Machine-learning estimates, not calculations

* α-quartz SiO2, nearest-neighbor pair of an extra, interstitial Cr atom and Cd substituting for Si: ML-HSE06 (remark: shallow levels aren't counted) ε(+1/0) above the valence band maximum 2.59 eV
* wurtzite AlN, Fe on the Al site paired with a Ta_Al substitution: surrogate HSE06 (remark: shallow levels aren't counted) transition level above valence band (+2/+1) 2 eV
* 4H-SiC in P63mc, As atom occupying a C site paired with a Co_i interstitial: ML-predicted HSE06 (remark: shallow levels aren't counted) energy of the +3/+2 transition above the valence band top 0.07 eV
* monoclinic ZrO2, nearest-neighbor pair of interstitial beryllium and tantalum at a zirconium site: surrogate HSE06 (remark: shallow levels aren't counted) energy of the 0/-1 transition above the valence band top 4.92 eV
* diamond cubic Si, As at a Si site paired with a Na_i interstitial: ML-HSE06 (remark: shallow levels aren't counted) location of ε(+2/0) above the valence band edge 0.87 eV
* m-HfO2, single Li interstitial immediately neighbouring Y at a site normally held by Hf: estimated HSE06 (remark: shallow levels aren't counted) thermodynamic 0/-1 level above the valence band 5.58 eV
* alpha-Al2O3 in R-3c, S_O-V_O pair: ML-HSE06 (remark: shallow levels aren't counted) energy of the -1/-2 transition above the valence band top 7.68 eV
* cubic ZnS, Li on Zn's site next to a vacancy of Zn: ML-predicted HSE06 (remark: shallow levels aren't counted) transition level above valence band (-2/-3) 1.63 eV
* β-Ga2O3, magnesium replacing a gallium atom next to a potassium interstitial: ML-predicted HSE06 (remark: shallow levels aren't counted) (+1/0) level measured from the valence band maximum 0.46 eV
* InGaZnO4 in P2/m, vacancy on the In sublattice adjacent to substitutional Na on the Zn site, an ordered alloy: ML-predicted HSE06 (remark: shallow levels aren't counted) -1/-3 thermodynamic level (from VBM) 1.76 eV
* rock-salt MgO, complex of As on the O site and a V_Mg vacancy: ML-estimated HSE06 (remark: shallow levels aren't counted) 0/-1 charge-state transition energy above the VBM 2.47 eV
* ZnTe in F-43m, one Sn atom in place of a host Zn atom adjacent to a single Sr atom replacing Zn: ML-HSE06 (remark: shallow levels aren't counted) energy of the +2/0 transition above the valence band top 0.97 eV